Surrogate-model predictions for real and hypothetical materials.

When InBi3N4 (space group Cm) is calculated with ML-r²SCAN, the highest electromechanical coupling k² in the thickness-shear mode is 15 %.
When rhombohedral In4 Li1 S8 Sc1 (space group R3m, #160) is calculated with ML-r²SCAN, the highest electromechanical coupling k² in the thickness-shear mode is 0 %.
When tetragonal Ag1 F6 Y1 Zn1 (space group P4₂nm, #102) is calculated with ML-r²SCAN, the highest electromechanical coupling k² in the thickness-shear mode is 0 %.
We ran ML-r²SCAN+rVV10 and r²SCAN on monoclinic Cu1 O2 Se4 W2 Y1 (space group Cm, #8) and found that its highest electromechanical coupling k² in the thickness-shear mode is 2 %.